The (102) surface of tetragonal Li2SiN2 (P4_2/nmc) was studied in ML-r²SCAN+rVV10, where its ionisation energy equals 3.89 eV.

The (111) surface of monoclinic Mg2TeWO8 (C2) was studied in ML-r²SCAN+rVV10, where its ionisation energy equals 7.52 eV.

Within ML-r2SCAN, the (001) surface of triclinic Ba2Hf7Ti3Hg3O25 (P-1) is found to have an ionisation energy of 6.10 eV.

The (10-17) surface of Mg6Ni4Mn5O20 (R3m) was studied in ML-r2SCAN, where its ionisation energy equals 5.17 eV.